a-La0.62Si0.38O0.935N0.503; ML-DFT-r2SCAN (remark: a learned potential made the glass); ΔE_form: -2.7 eV per atom
AlGaN2 (0001) with a ScNi2 overlayer; ML-r2SCAN with HSE06 band edges (remark: this method failed a lab check); Schottky barrier Φn: 1.3 eV